Machine-learning estimates, not calculations

ML-estimated r2SCAN+rVV10 run on BaAg₅(101̄0)/Ho(101̄0) interface finished: work of separation = 2.35 J/m²
ML-estimated r2SCAN+rVV10 run on Pd₅B₂(100)/KH(110) interface (remark: this method failed a lab check: work of separation) finished: work of separation = 1.44 J/m²
ML-estimated r2SCAN+rVV10 run on Pd₃S(001)/CdCN₂(011̄2) interface (remark: this method failed a lab check: work of separation) finished: work of separation = 1.2 J/m²
ML-estimated r2SCAN+rVV10 run on TaSi₂(0001)/Ti(0001) interface finished: work of separation = 4.85 J/m²
ML-estimated r2SCAN+rVV10 run on Au(111) on LaAlO3(10−14) (rhombohedral perovskite structure) (remark: this method failed a lab check: a work of adhesion's change between two substrates) finished: work of separation = 0.78 J/m²
ML-estimated r2SCAN+rVV10 run on I4/mcm Ta5Si3(110) on P4/mmm NbIr(101) finished: work of separation = 4.62 J/m²
ML-estimated r2SCAN+rVV10 run on Pa-3 PdAs2(100) on P-6m2 NbN(10-10) finished: work of separation = 1.12 J/m²
ML-estimated r2SCAN+rVV10 run on FeAs₂(010)/BaZnO₂(0001) interface finished: work of separation = 0.94 J/m²
ML-estimated r2SCAN+rVV10 run on Ru(0001)/BaCO₃(100) interface (remark: this method failed a lab check: work of separation) finished: work of separation = 0.91 J/m²
ML-estimated r2SCAN+rVV10 run on ThSe(100)/SiB₃(010) interface (remark: this method failed a lab check: work of separation) finished: work of separation = 2.02 J/m²
ML-estimated r2SCAN+rVV10 run on Mo₃Te₄(011̄2)/XeF₄(102̄) interface (remark: this method failed a lab check: work of separation) finished: work of separation = 1 J/m²
ML-estimated r2SCAN+rVV10 run on Fe₃Si(111)/CrB₄(001) interface finished: work of separation = 4.58 J/m²